Ta₂Si in No. 65 by ML-PBEsol with spin–orbit coupling -> resistivity ρ at 300 K 39.2 μΩ-cm
CaY₆Zn₆Ga₆Ge₉ in No. 140 by ML-r2SCAN -> resistivity ρ at 300 K 53 μΩ-cm
Pd₂As in No. 225 by ML-r2SCAN -> resistivity ρ at 300 K 25.5 μΩ-cm
TiPtZn₂ in No. 225 by ML-r2SCAN -> resistivity ρ at 300 K 48 μΩ-cm